interface of InP with GaAs0.75P0.125Sb0.125 (substrate: In0.375Al0.625As(001))
functional: ML-HSE06 with spin–orbit coupling
estimated first layer's gap: 1.40 eV

In4Si2As6Pd9S34 (space group Fmm2)
functional: ML-r2SCAN+rVV10
distance to the next conduction band: 0.10 eV

tetragonal AlGe2IrC (space group P4/nmm, #129)
functional: ML-r²SCAN
resistivity times mean free path along worst axis: 34.2 ×10⁻¹⁶ Ω m²

tetragonal MgIn2Cu2Sn4 (space group P4mm, #99)
functional: ML-r²SCAN
elastic constant (C33): 76 GPa

rhombohedral NiSn(BO3)2 (space group R-3, #148)
functional: ML-r2SCAN+U
Debye temperature of the mean phonon frequency: 1052 K

hexagonal Hf6Ga2Al (space group P-62m, #189)
functional: ML-r²SCAN
bulk over shear modulus: 1.81

tetragonal Sr2RuRhSb2 (space group P-4m2, #115)
functional: ML-r²SCAN
density: 6.69 g/cm³

triclinic Sb5Sn (space group P-1, #2)
functional: ML-r²SCAN
resistivity times mean free path along best axis: 15.7 ×10⁻¹⁶ Ω m²

Ta2WGe2 (space group P4/mbm)
functional: ML-r²SCAN
transverse sound speed: 2.58 km/s

Cu8SnS8 (space group P-4m2)
functional: ML-r²SCAN
reflectance (550 nm): 13.7 %

monoclinic Zr4CrCo3Bi4 (space group Pm, #6)
functional: ML-GGA-PBEsol
magnetic moment: 0.001 μB per atom

tetragonal palladium monoxide (space group P42/mmc, #131)
functional: ML-r²SCAN
elastic constant (C66): 16.7 GPa

triclinic Ca10ScNb5O24 (space group P1, #1)
functional: ML-r2SCAN shifted to the HSE06 gap
birefringence at 589 nm: 0.038

monoclinic Zr2Ru2Ge (space group C2/c, #15)
functional: ML-r²SCAN
mean field temperature: 74 K

rhombohedral Bi2(SeO4)3 (space group R-3, #148)
functional: ML-r²SCAN
elastic constant (C44): 21.6 GPa

LiCaF3 (space group Pm-3m), at 300 K
functional: ML-r²SCAN
isochoric heat capacity: 3.05 MJ/(m³ K)

tetragonal SrB2C2 (space group I4/mcm, #140)
functional: ML-r2SCAN with spin–orbit coupling
r2SCAN gap with the coupling: 0.45 eV

Ga2Te3 (space group Cc), F on Te's site, in the growth that favours it most
functional: ML-r2SCAN+rVV10 with HSE06 band edges
remark: further charges may be stable
formation energy with Fermi level at valence band top (charge -1): 1.97 eV

trigonal NiPt7Cu4 (space group P-3m1, #164)
functional: ML-r²SCAN
largest spin moment within a sphere: 1.13 μB

Th3Ni2B2C3 (space group I4/mmm)
functional: ML-r²SCAN
magnetisation: 0.028 T

Sc5Ga5Sn8 (space group Fddd)
functional: ML-r²SCAN
states at the Fermi level: 0.419 per eV per atom

orthorhombic Rh6Zn5Si (space group Immm, #71)
functional: ML-r²SCAN
resistivity times mean free path: 11.2 ×10⁻¹⁶ Ω m²

rhombohedral MgPt2Cu (space group R-3m, #166)
functional: ML-r²SCAN
interband ε2 (5 eV): 5.38

tetragonal Nb3VFe3Sn6W6 (space group P-4m2, #115)
functional: ML-r²SCAN
states at the Fermi level: 0.303 per eV per atom

tetragonal magnesium dicarbide (space group P43212, #96)
functional: ML-r²SCAN
hole mass (in the ab plane): 4.1 m_e

NiSi2(110) (fluorite structure)–TiN(001) interface
functional: ML-r2SCAN+rVV10
remark: this method failed a lab check
work of adhesion (at most twice the metal's surface energy): 1.54 J/m²

tetragonal V3Ru2Pt (space group P4/mmm, #123)
functional: ML-r²SCAN
permittivity at 633 nm (ε1): 3.6

trigonal AlCo3BiSb3Pt8 (space group P31m, #157)
functional: ML-r²SCAN
mean sound speed: 1.96 km/s

tetragonal LaSbSc2Co (space group P4/mmm, #123)
functional: ML-r²SCAN
volume: 23.4 Å³ per atom

tetragonal Zr2Ir2Sn (space group P4/mbm, #127)
functional: ML-r²SCAN
elastic constant (C11): 250 GPa

monoclinic Co3Y(PO4)4 (space group Pm, #6)
functional: ML-r2SCAN+U shifted to the HSE06 gap
refractive index at long wavelengths: 1.91

cubic strontium magnesium molybdenum oxide, point defect V_Mg⁰, under magnesium-rich conditions
functional: ML-r²SCAN
unrelaxed formation energy: 10.1 eV